{"formula": "CuHg2InS4(110) slab", "sg": "I-42m", "xc": "ML-r²SCAN", "surface energy [J/m2]": 0.35}
{"formula": "amorphous tellurium yttrium lanthanum oxide (Te0.52Y0.27La0.21O1.76)", "xc": "ML-r²SCAN", "remark": "a learned potential made the glass", "estimated gap with tail states [eV]": 2.91}